Q: What does ML-r²SCAN give for YbKSiS4 [P21]?
A: The G-modulus is 14 GPa.

Task: estimate the ML-r²SCAN result for Sn2AgNi [P-3m1].
Answer: G-modulus 37 GPa